Approximate values from a learned model for possibly hypothetical materials

When a R-3m Sb2Te3(0001)/R-3 CaPtF6(01-12) stack is calculated with ML-r²SCAN+rVV10, the shortest distance across is 2.92 Å. When a P-6m2 WC(11-20)/F-43m CdSe(110) stack is calculated with ML-r²SCAN+rVV10, the shortest distance across is 2.25 Å. When a Pnma Ca3SiO(110)/Cmc21 Rb2S3(100) stack, coincidence cell 3 is calculated with ML-r²SCAN+rVV10, the shortest distance across is 2.56 Å. We ran ML-r²SCAN+rVV10 on P63/m Ti3Se4(11-20) on Pmc21 AlInN2(010) [wurtzite (10-10)] and found that its shortest distance across is 1.89 Å. When a P-3m1 PtTe2(0001)/P-3m1 Ag2BaS2(0001) stack is calculated with ML-r²SCAN+rVV10, the shortest distance across is 2.82 Å. When R-3m RbNdSe2(0001) on P-31m Ta2N(11-2-1) is calculated with ML-r²SCAN+rVV10, the shortest distance across is 3.28 Å. We ran ML-r²SCAN+rVV10 on an I41/a CaMoO4(001)/I4/mmm In(101) stack and found that its shortest distance across is 2.62 Å. When Pnma Cs2S(001) on Pm-3m NdHg(100) is calculated with ML-r²SCAN+rVV10, the shortest distance across is 2.85 Å. When a P-1 HfZrO4(001) [baddeleyite (001)]/F-43m InAs(110) stack, coincidence cell 2 is calculated with ML-r²SCAN+rVV10, the shortest distance across is 2.15 Å. When a Pm-3m HfIr3(110)/Fm-3m MgS(100) stack is calculated with ML-r²SCAN+rVV10, the shortest distance across is 2.43 Å. When a P21/m TiS3(001)/P21/c Ba2TiO4(10-1) stack is calculated with ML-r²SCAN+rVV10, the shortest distance across is 2.89 Å. We ran ML-r²SCAN+rVV10 on a Cmcm Pd3Te2(010)/Fm-3m HoTe(100) stack and found that its shortest distance across is 2.69 Å.